Surrogate-model predictions

monoclinic HfO2 in P21/c, As on O's site next to Si on Hf's site by surrogate HSE06 => association energy (neutral pair from neutral constituents, positive = bound) 1.93 eV
zinc-blende indium(III) phosphide, Nb on the In site next to C on the In site by ML-predicted HSE06 => association energy (neutral pair from neutral constituents, positive = bound) 0.45 eV
rhombohedral LaAlO3 in R-3c, Ca on La's site next to interstitial Fe by estimated HSE06 => association energy (Ca_La′ + Fe_i^•• → (Ca_La-Fe_i)^•, positive = bound) 0.75 eV
h-boron nitride in P63/mmc, hexagonal, B vacancy next to Ge on the B site by ML-estimated HSE06 => association energy (Ge_B′ + V_B′ → (Ge_B-V_B)′′, positive = bound) 2.55 eV
β-gallium(III) oxide in C2/m, monoclinic, interstitial H atom next to P on the O site by ML-estimated HSE06 => association energy (P_O′ + H_i^• → (P_O-H_i)^×, positive = bound) 0.98 eV
2H-tungsten diselenide, P on the Se site next to F on the Se site by ML-HSE06 => association energy (Fermi energy at the valence band edge, positive = bound) 0.46 eV
alpha-quartz silicon dioxide, interstitial Na atom next to F on the O site by estimated HSE06 => association energy (F_O′ + Na_i′ → (F_O-Na_i)′′, positive = bound) 0.1 eV
HfZrO4 in Pc, Fe on Zr's site next to Y on Zr's site, an ordered alloy by surrogate HSE06 => association energy (Fe_Zr′′′ + Y_Zr′ → (Fe_Zr-Y_Zr)′′′′, positive = bound) -0.35 eV